Machine-learning estimates, not calculations

When Cu on the Al site adjacent to interstitial Cr in α-Al2O3 (R-3c, No. 167) is calculated with surrogate HSE06 hybrid DFT, the binding energy for Cu_Al[2-] + Cr_i[+] -> (Cu_Al-Cr_i)[-] (isolated defects minus complex) is 1.7 eV.

We ran ML-predicted HSE06 hybrid DFT on Be on Ti's site next to Hf on Ti's site in rutile TiO2 (P42/mnm) (remark: shallow levels aren't counted) and found that its ε(+/0) − Ev is 0.36 eV.

We ran ML-r2SCAN meta-GGA on P migration by the interstitial mechanism in AlN (P63mc) (wurtzite, charge +1) and found that its migration barrier is 1.24 eV.

When Ta on Hf's site next to Ti on Hf's site in HfO2 (Pca21) is calculated with ML-HSE06 hybrid DFT (remark: shallow levels aren't counted), the Ec − ε(3-/4-) is 0.57 eV.

We ran ML-estimated HSE06 hybrid DFT on a Ga monovacancy adjacent to interstitial Cr in α-GaN and found that its binding energy for V_Ga[-] + Cr_i[+] -> (V_Ga-Cr_i)[0] (isolated defects minus complex) is 5.05 eV.

We ran ML-estimated r2SCAN meta-GGA on Cu migration by the vacancy mechanism in SiC (F-43m) (3C, on Si's site, paired with a vacancy of Si, charge +1) and found that its migration barrier is 3.79 eV.

When In on B's site next to Si on B's site in BN (F-43m) is calculated with surrogate HSE06 hybrid DFT, the binding energy for neutral pair from neutral constituents (isolated defects minus complex) is 0.11 eV.

When Ba on the Hf site adjacent to Ti on the Hf site in ordered Hf0.5Zr0.5O2 (Pc, No. 7) (atomically ordered alloy) is calculated with estimated HSE06 hybrid DFT, the binding energy for EF at the CBM (isolated defects minus complex) is -0.39 eV.

We ran ML-estimated HSE06 hybrid DFT on Ni on the Ti site adjacent to Sc on the Ti site in antiferrodistortive SrTiO3 and found that its binding energy for Ni_Ti[-] + Sc_Ti[-] -> (Ni_Ti-Sc_Ti)[2-] (isolated defects minus complex) is -0.12 eV.

When Bi on Si's site next to Pd on Si's site in diamond cubic Si (Fd-3m) is calculated with surrogate HSE06 hybrid DFT, the binding energy for neutral pair from neutral constituents (isolated defects minus complex) is 0.82 eV.

We ran ML-predicted HSE06 hybrid DFT on interstitial Cr adjacent to interstitial F in α-Ge and found that its binding energy for neutral pair from neutral constituents (isolated defects minus complex) is 1.39 eV.

We ran ML-predicted HSE06 hybrid DFT on Ga on the Si site adjacent to Sn on the Si site in alpha-quartz SiO2 (P3_221, No. 154) and found that its binding energy for EF at the CBM (isolated defects minus complex) is -1.11 eV.

We ran ML-HSE06 hybrid DFT on a substitutional N dopant adjacent to interstitial N in C (Fd-3m, No. 227) (remark: shallow levels aren't counted) and found that its ε(+/0) − Ev is 0.99 eV.

We ran ML-estimated r2SCAN meta-GGA on N migration by the vacancy mechanism in AlAs (F-43m) (zinc-blende, on As's site, paired with a vacancy of As, charge +1) and found that its migration barrier is 2.67 eV.

When Sn on the Ge site adjacent to Zn on the Si site in zinc-blende Si0.5Ge0.5 (atomically ordered alloy) is calculated with ML-HSE06 hybrid DFT, the binding energy for EF at the VBM (isolated defects minus complex) is 0.21 eV.

When Be on the Ce site adjacent to Mg on the Ce site in ceria (CeO2) is calculated with surrogate HSE06 hybrid DFT, the binding energy for neutral pair from neutral constituents (isolated defects minus complex) is 1.24 eV.

When Ag on the Si site adjacent to an O monovacancy in zircon-type HfSiO4 is calculated with estimated HSE06 hybrid DFT (remark: shallow levels aren't counted), the Ec − ε(+/0) is 5.7 eV.

We ran surrogate r2SCAN meta-GGA on interstitial Hf (Hf_i) diffusion in GaSb (F-43m, No. 216) (zinc-blende, charge state +1) and found that its migration barrier is 1.56 eV.

We ran surrogate HSE06 hybrid DFT on Mo on the Zr site adjacent to Y on the Zr site in ZrSiO4 (I4_1/amd, No. 141) and found that its binding energy for Mo_Zr[+] + Y_Zr[-] -> (Mo_Zr-Y_Zr)[0] (isolated defects minus complex) is 0.33 eV.

When Be on the Ga site adjacent to Ti on the Ga site in InGaZnO4 (P2/m, No. 10) (atomically ordered alloy) is calculated with ML-predicted HSE06 hybrid DFT (remark: shallow levels aren't counted), the ε(+/0) − Ev is 0.39 eV.

When Cl on the O site adjacent to interstitial Na in monoclinic ZrO2 (P2_1/c, No. 14) is calculated with ML-HSE06 hybrid DFT (remark: shallow levels aren't counted), the ε(+/0) − Ev is 4.74 eV.

We ran ML-estimated HSE06 hybrid DFT on Pt migration by the interstitial mechanism in BAs (F-43m) (zinc-blende, charge 0) and found that its migration barrier is 1.18 eV.

We ran surrogate HSE06 hybrid DFT on Al on the In site adjacent to S on the P site in zinc-blende InP and found that its binding energy for Al_In[0] + S_P[+] -> (Al_In-S_P)[+] (isolated defects minus complex) is -0.06 eV.

When Mg on the Mo site adjacent to W on the Mo site in molybdenite (MoS2) (P6_3/mmc, No. 194) is calculated with estimated HSE06 hybrid DFT, the binding energy for neutral pair from neutral constituents (isolated defects minus complex) is 0.03 eV.

We ran estimated HSE06 hybrid DFT on Re on the Ga site adjacent to Si on the As site in CuAu-type In0.5Ga0.5As (atomically ordered alloy) and found that its binding energy for neutral pair from neutral constituents (isolated defects minus complex) is 0.98 eV.

When Zn on the Si site adjacent to Zn on the Si site in β-Si3N4 is calculated with ML-estimated HSE06 hybrid DFT (remark: shallow levels aren't counted), the ε(-/2-) − Ev is 1.27 eV.

We ran ML-predicted HSE06 hybrid DFT on interstitial Li adjacent to interstitial Na in zinc-blende GaAs and found that its binding energy for EF at the CBM (isolated defects minus complex) is -0.05 eV.

When interstitial Ta (Ta_i) diffusion in ZnS (F-43m, No. 216) (zinc-blende, charge state +1) is calculated with estimated r2SCAN meta-GGA, the migration barrier is 1.19 eV.

When interstitial Co adjacent to interstitial Ge in argutite (GeO2) is calculated with estimated HSE06 hybrid DFT (remark: shallow levels aren't counted), the ε(0/-) − Ev is 3.71 eV.

We ran ML-estimated HSE06 hybrid DFT on Ga on N's site next to Lu on Si's site in Si2N2O (Cmc21) and found that its binding energy for EF at midgap (isolated defects minus complex) is 0.44 eV.

When C on the O site adjacent to La on the Sn site in rutile SnO2 (P4_2/mnm, No. 136) is calculated with ML-estimated HSE06 hybrid DFT (remark: shallow levels aren't counted), the ε(3+/+) − Ev is 2.02 eV.

We ran estimated r2SCAN meta-GGA on interstitial Bi (Bi_i) diffusion in Y2O3 (Ia-3, No. 206) (bixbyite, charge state +5) and found that its migration barrier is 2.08 eV.